Q: What does ML-r²SCAN with HSE06 band edges give for Zr2Si/diamond(111) (remark: this method failed a lab check)?
A: The electron barrier is 4.05 eV.

Task: estimate the ML-r2SCAN meta-GGA result for Tl2BaS2 (space group R-3m).
Answer: electronic permittivity by r2SCAN 6.60

Task: estimate the ML-r²SCAN+rVV10 result for Bi3S4 (space group R-3m).
Answer: shear modulus 12.8 GPa

Q: What does ML-r²SCAN+rVV10 with HSE06 band edges give for GeTe(111) [Fm-3m] on MgSiAs2(100) [I-42d]?
A: The valence offset (film less substrate) is 0.84 eV.

Q: What does ML-r2SCAN meta-GGA give for a crystalline Ru3Ir gate electrode on amorphous Al2O3 (remark: a learned potential made the glass)?
A: The unrelaxed work of separation is 1.34 J/m².

Q: What does ML-r²SCAN+rVV10 give for Mg2Cd2TeS3 (space group Pmn2_1)?
A: The hole mass is 0.97 m_e.

Q: What does ML-r²SCAN+rVV10 give for amorphous Sb44Ga18Se38 (remark: a learned potential made the glass)?
A: The density is 5.45 g/cm³.

Task: estimate the ML-r²SCAN0 result for Sc8Ge7O25(SO3) (space group Cm).
Answer: formation energy -2.78 eV/atom

Q: What does ML-r²SCAN+rVV10 with HSE06 band edges give for the Bi_Pb defect in PbS (space group Fm-3m) (at the defect's most favorable μ limit) (remark: further charges may be stable)?
A: The formation energy with Fermi level in mid gap is -0.04 eV.

Q: What does ML-r2SCAN meta-GGA give for C8H17NO2 (space group P2_1) (temperature: 300)?
A: The mean lattice thermal conductivity with one isotope of each element at 300 K by the Boltzmann equation in r2SCAN is 1.44 W/(m K).

Task: estimate the ML-DD-RSH-CAM result for Mo on Hf's site in Dy2HfO5 (space group P-1) (remark: further charges may be stable; 4f levels left out).
Answer: transition level above valence band (+1/0) 3.63 eV

Task: estimate the ML-r2SCAN meta-GGA result for Na3Zn4VS8 (space group P-4).
Answer: shear modulus 12.5 GPa